Estimates, from a fitted model

Columns: ML-estimated optical refractive index; ML-estimated enthalpy of formation [eV/atom]; ML-estimated Debye characteristic temperature [kelvin]; ML-estimated band gap [electronvolts]; ML-estimated average atomic volume [Å³]
KNaMgP2O7 | 1.54 -2.74 507 7.3 12.75
PbH₂C₆SO₄ | 1.99 -0.45 242 3.0 12.72
Mg(NH₃)₂Cl₂ | 1.59 -0.87 376 6.6 11.56
Ca₂Cu(AsO₄)₂ | 1.73 -2.14 393 3.1 13.66
Cd₀.₃₅Sr₀.₃₃Ba₀.₃₂F₂ | 1.49 -3.54 296 7.2 15.88
ZnCd₂Si₂O₇ | 1.78 -2.36 412 4.5 12.21
Ca4I6O19 | 1.83 -1.31 252 4.4 15.79
Al0.4Ga0.6As | 3.21 -0.51 352 1.9 22.6
La₂Pt₂O₇ | 2.48 -2.19 385 1.6 13.21
Zn₄SiSb₂As₂ | 4.03 -0.18 276 0.9 22.7
LiEuRhO₄ | 2.43 -2.16 383 1.4 11.63
C2F3IPd | 1.82 -0.93 140 2.5 19.40
S₄SnTe | 3.05 -0.25 213 1.6 24.5
Cs₃NSeO₃ | 1.66 -1.31 149 4.2 24.8
Ga7BO12 | 1.85 -2.31 527 5.0 10.83
Ca₁₀Ge₁₆(Y₂O₁₇)₃ | 1.78 -2.76 465 5.2 13.21
Sr(HO)₂ | 1.58 -2.01 337 6.2 11.96
YAgS2O8 | 1.69 -2.02 354 5.4 12.87
CaSc₀.₀₅Al₁.₉₅Si₂O₈ | 1.58 -3.39 578 7.3 12.90
Mn₀.₉₇Ca₀.₀₃O | 2.16 -2.03 504 3.8 11.17
Ba2Mg0.99Fe0.01As2H4O10 | 1.70 -2.06 368 4.6 12.00
NaC₂N₂ | 1.41 -0.03 216 7.0 17.17
Li₂CuH₄Cl₄O₂ | 1.66 -1.31 289 3.0 13.76
MgSnP₂ | 2.92 -0.42 346 1.9 24.7